Crystal; Symmetry; System; Theory; Result
Cr2LuSi2; I4/mmm; (001) slab; ML-RPBE; adsorption energy of OOH by RPBE 1.7 eV
Au3KGeS4; Pbca; (100) slab; an ML model of the study of adsorption in HSE06 (starting from r2SCAN's structures); adsorption energy of Cl by HSE06 0.4 eV
Zn2SiS4; C2221; (010) slab; ML-RPBE; adsorption energy of O by RPBE 1.8 eV
GaTi8Sc7SrGe7; Pmma; (101) slab; ML-r2SCAN meta-GGA; adsorption energy of S by r2SCAN -3.8 eV